Estimated by a model fitted to DFT

surrogate r²SCAN+rVV10 predicts that P6/mmm TaB2(10-11) on Pm-3m AuZn(100) has an ideal work of separation (W<sub>sep</sub>) of 2.47 J/m2. surrogate r²SCAN+rVV10 predicts that the Fe(110)/InSb(110) interface (remark: this method failed a lab check: work of separation) has an ideal work of separation (W<sub>sep</sub>) of 2.02 J/m2. surrogate r²SCAN+rVV10 gives R-3m Al4C3(0001) on Pnma LaGaO3(110) an ideal work of separation (W<sub>sep</sub>) of 1.2 J/m2. surrogate r²SCAN+rVV10 predicts that the ScAl<sub>3</sub>(110)/Al(100) interface has an ideal work of separation (W<sub>sep</sub>) of 2.32 J/m2. surrogate r²SCAN+rVV10 gives the OsP<sub>2</sub>(101)/B<sub>6</sub>As(10-11) interface an ideal work of separation (W<sub>sep</sub>) of 2.91 J/m2. surrogate r²SCAN+rVV10 predicts that the NbSe<sub>2</sub>(0001)/Ag(110) interface has an ideal work of separation (W<sub>sep</sub>) of 1.24 J/m2. surrogate r²SCAN+rVV10 gives P3121 IrGe4(10-10) on I41/a AgTcO4(101) (remark: this method failed a lab check: work of separation) an ideal work of separation (W<sub>sep</sub>) of 0.95 J/m2. surrogate r²SCAN+rVV10 gives the Li<sub>2</sub>Te(111)/Sr<sub>2</sub>NI(10-14) interface an ideal work of separation (W<sub>sep</sub>) of 0.69 J/m2.